# Neural-network predictions for known or invented materials

[ML-r²SCAN] (102)-oriented CaNi2As2 surface [#129]: surface energy per unit area = 0.86 J m⁻²
[ML-r2SCAN+rVV10 with HSE06 band edges] K(110) on Ga2O3(01−12) (corundum structure): electron barrier height = 0.38 eV
[ML-r2SCAN+rVV10 with HSE06 band edges] Cmcm TiSi2(021) on R-3 CaPdF6(01-12) (remark: this method failed a lab check): electron barrier height = 0.99 eV
[ML-RPBE] (110)-oriented CsRh3O6 surface [#141]: Ead of Cl using RPBE = -0.62 eV
[ML-r2SCAN+U and HSE06] KFe3(SeO3)2F6 [#164]: ε(0) = 9.8
[ML-r²SCAN] (001)-oriented Mg3Ta2O8 surface [#12]: E_vac − E_VBM = 7.17 eV
[ML-r2SCAN+rVV10] (301)-oriented AgGeB5H9C7 surface [#46]: E_vac − E_VBM = 4.92 eV
[ML-DD-RSH-CAM] Zn2MoO4(TeO3) [P21], Al on Zn's site (remark: further charges may be stable): E(1+/0) - E_VBM = 4.82 eV
[ML-r²SCAN] (0001)-oriented Zr10Al9C16 surface [#194]: workfunction = 3.63 eV
[ML-HSE06 with spin–orbit coupling] In0.8125Ga0.1875P/AlAs0.25P0.75 interface, strained to InP (110) (remark: this method failed a lab check): conduction band offset Ec(AlAs0.25P0.75) − Ec(In0.8125Ga0.1875P) = 0.12 eV
[ML-r2SCAN+rVV10] ReBr3 [#59]: estimated energy band gap = 0.47 eV
[ML-r2SCAN+rVV10] ordered Sr0.5Ca0.5Te2 [#125]: heat of formation = -1.29 eV per atom
[ML-r2SCAN+rVV10] (0001)-oriented Ba2AgAuBi2 surface [#187]: surface energy per unit area = 0.80 J m⁻²
[ML-HSE06 with spin–orbit coupling] In0.0625Al0.5625Ga0.375N/Al0.125Ga0.875N interface, strained to GaN (10−10) (remark: this method failed a lab check): conduction band offset Ec(Al0.125Ga0.875N) − Ec(In0.0625Al0.5625Ga0.375N) = -0.26 eV
[ML-r²SCAN] (10-12)-oriented LiGaN surface [#164], from the bulk band edges: E_vac − E_VBM = 3.64 eV
[ML-r2SCAN+rVV10 with HSE06 band edges] Mg(10-11) [P63/mmc] deposited on BaMoO4(101) [I41/a], fit 2 (remark: this method failed a lab check): electron barrier height = 0.40 eV
[ML-r2SCAN and r2SCAN+rVV10] BaLa2F8 [#12]: ε(0) = 11.7
[ML-r2SCAN+rVV10 with HSE06 band edges] YSi2(001) [I41/amd] deposited on Sb2Te3(0001) [R-3m] (remark: this method failed a lab check): electron barrier height = -0.15 eV
[ML-HSE] C24H18N6O2 [#35]: estimated energy band gap = 3.55 eV
[ML-r2SCAN+D3] As14Ge38Se48 glass (remark: a learned potential made the glass): form. energy = -0.11 eV per atom
[ML-r²SCAN] NiZr on amorphous HfO2 (remark: a learned potential made the glass): ideal work of separation with unrelaxed surfaces = 3.29 J m⁻²
[ML-r²SCAN] NiPdGaAg [#99]: Drude plasma frequency = 5.96 eV
[ML-HSE] Ge3TeSe2 [#164]: estimated energy band gap = 0.17 eV
[ML-r²SCAN] MgIn2O4 [P-1], (012) surface, from the bulk band edges: E_vac − E_VBM = 6.65 eV
[ML-r2SCAN+rVV10 with HSE06 band edges] CdZnTe2(100) [P-4m2] [zincblende (110)] covered by CdSe(111)A [F-43m]: valence band offset Ev(CdSe) − Ev(CdZnTe2) = -0.70 eV
[ML-HSE] As27Ga12S6Se55 glass (remark: a learned potential made the glass): estimated band gap (tail states excluded) = 2.14 eV
[ML-r2SCAN+rVV10] single-layer SnSe in contact with TiS2: work of separation without relaxation = 0.41 J m⁻²
[ML-HSE06 with spin–orbit coupling] Si0.75Ge0.25/Si0.125Ge0.875 on In0.3125Ga0.6875As(001) (remark: this method failed a lab check): valence band offset Ev(Si0.75Ge0.25) − Ev(Si0.125Ge0.875) = -0.33 eV
[ML-r2SCAN+rVV10] C6H16CdN2S11 [#15]: effective mass of holes = 7.8 mₑ
[ML-r²SCAN] Nb2Zn4In2Cu3Pd2 [#8]: estimated energy band gap = 0.00 eV
[ML-r2SCAN+rVV10] Rh2Si2Se [Pbcn]: heat of formation = -0.63 eV per atom
[ML-HSE06 with spin–orbit coupling] In0.1875Ga0.8125As0.625P0.375/InP interface, strained to GaAs (001) (remark: this method failed a lab check): conduction band offset Ec(InP) − Ec(In0.1875Ga0.8125As0.625P0.375) = -0.17 eV